Crystal & Space group & Case & Theory & Remark & Result \\
\hline
a-Ca$_{0.7}$Zr$_{0.3}$O$_{1.3}$ on top of Ga$_{2}$AsP & - & - & ML-r2SCAN with hybrid band edges & a learned potential made the glass; this method failed a lab check & conduction band offset (Ca$_{0.7}$Zr$_{0.3}$O$_{1.3}$ minus Ga$_{2}$AsP) 1.31 eV \\
Mn2Fe6Re3N12 & P-43m & - & ML-r2SCAN meta-GGA & - & E$_{form}$ -0.14 eV atom⁻¹ \\
GeTaO4 & Cmcm & (011) surface & an ML model of the study of adsorption in HSE06+D4 (starting from r2SCAN's structures) & - & hydrogen adsorption energy E$_{ads}$ at the HSE06-D4 level 0.14 eV \\
Bi$_{2}$Ho$_{6}$Rh & P$\bar{6}$2m & neutral vacant Bi site (Va$_{\mathrm{Bi}}$), Bi-rich & ML-r2SCAN+rVV10 & - & energy of formation 3.96 eV \\
InP/GaAs$_{0.9375}$Sb$_{0.0625}$ heterostructure grown on GaAs(001) & - & - & ML-HSE06+SOC & this method failed a lab check & CBO (GaAs$_{0.9375}$Sb$_{0.0625}$ relative to InP) 0.09 eV \\
β-Al0.75In0.25GaO3/β-Al0.5Ga1.5O3 on β-Al0.75Ga1.25O3(−201) & - & - & an ML model of a dielectric-dependent hybrid+SOC & this method failed a lab check & CBO (β-Al$_{0.5}$Ga$_{1.5}$O$_{3}$ relative to β-Al$_{0.75}$In$_{0.25}$GaO$_{3}$) -0.14 eV \\
Ag$_{5}$AsO$_{4}$ & Cmc2$_{1}$ & As antisite on the O site (As$_{\mathrm{O}}$) & ML-r2SCAN with HSE06 band edges & further charges may be stable & (1+/0) CTL above the VBM 0.58 eV \\
Al$_{3}$FeRu$_{4}$ & P4/mmm & - & ML-r2SCAN meta-GGA & - & E$_{form}$ -0.54 eV atom⁻¹ \\
CuGaPd & F$\bar{4}$3m & - & ML-PBEsol+SOC & - & resistivity ρ at 300 K 8.1 micro-ohm cm \\
a-Ge–Sb–Te (18 at.% Ge, 38 at.% Sb and 44 at.% Te) & - & - & ML-r2SCAN meta-GGA & a learned potential made the glass & static relative permittivity 41.8 \\
GeO$_{6}$RuSr$_{2}$ & I4/m & (100) facet & ML-r2SCAN meta-GGA & - & E$_{surf}$ 1.24 J m⁻² \\
Au3Zn on GaN(10-10) & - & - & ML-r2SCAN with HSE06 band edges & this method failed a lab check & Schottky barrier to the conduction band 1.19 eV \\
In$_{0.75}$Ga$_{0.25}$P/GaAs$_{0.875}$P$_{0.125}$ heterostructure grown on In$_{0.375}$Al$_{0.625}$As(001) & - & - & ML-HSE06+SOC & this method failed a lab check & VBO (In$_{0.75}$Ga$_{0.25}$P relative to GaAs$_{0.875}$P$_{0.125}$) -0.50 eV \\
Ti6As5 & Cmme & (001) surface & ML-DFT (PBEsol) & - & work function 3.67 eV \\
La(111)/TiSi$_{2}$(111) (C49 structure) interface & - & - & ML-r2SCAN+rVV10 & this method failed a lab check & W$_{sep}$ 2.76 J m⁻² \\
GaN & P6$_{3}$mc & Ga-site Be (Be$_{\mathrm{Ga}}$) & ML-HSE06 hybrid DFT & further charges may be stable & (1+/0) CTL above the VBM 0.01 eV \\